Machine-learning estimates, not calculations

| crystal | symmetry | system | method | remark | result |
|---|---|---|---|---|---|
| rhombohedral LaAlO3 | R-3c | interstitial Be next to interstitial Cr | ML-HSE06 | shallow levels aren't counted | ε(5+/4+) − Ev 1.42 eV |
| rutile SnO₂ | P4₂/mnm | niobium-copper pair (Nb_Sn–Cuᵢ) | ML-predicted HSE06 | shallow levels aren't counted | ε(3+/2+) − Ev 1.11 eV |
| 2H-WS2 | P63/mmc | Ga on W's site next to Mo on W's site | surrogate HSE06 | shallow levels aren't counted | ε(2-/3-) − Ev 1.12 eV |
| ferroelectric orthorhombic HfO₂ | - | lutetium-sulfur pair (Lu_Hf–S_O) | surrogate HSE06 | shallow levels aren't counted | ε(1-/2-) − Ev 5.89 eV |
| cubic Sc2O3 | Ia-3 | In on Sc's site next to Zr on Sc's site | surrogate HSE06 | shallow levels aren't counted | ε(1+/1-) − Ev 5.08 eV |
| cubic C | Fd-3m | germanium-sodium pair (Ge_C–Na_C) | surrogate HSE06 | shallow levels aren't counted | ε(1+/0) − Ev 1.53 eV |
| hexagonal La₂O₃ | - | tin-chromium pair (Sn_La–Crᵢ) | estimated HSE06 | shallow levels aren't counted | ε(1-/3-) − Ev 4.67 eV |
| wurtzite AlN | - | germanium-tungsten pair (Ge_Al–W_Al) | ML-predicted HSE06 | shallow levels aren't counted | ε(3+/2+) − Ev 1.94 eV |
| 2H-MoS₂ | P6₃/mmc | oxygen-nitrogen pair (O_S–Nᵢ) | ML-HSE06 | shallow levels aren't counted | ε(1+/0) − Ev 0.68 eV |
| α-Al₂O₃ | R-3c | lanthanum-phosphorus pair (La_Al–P_O) | estimated HSE06 | shallow levels aren't counted | ε(3+/1+) − Ev 2.32 eV |
| 2H-WSe₂ | P6₃/mmc | carbon-lanthanum pair (C_W–La_W) | surrogate HSE06 | shallow levels aren't counted | ε(2-/3-) − Ev 1.34 eV |
| zinc-blende SiGe | F-43m | Se on Si's site next to a vacancy of Ge, an ordered alloy | ML-HSE06 | shallow levels aren't counted | ε(1+/0) − Ev 0.14 eV |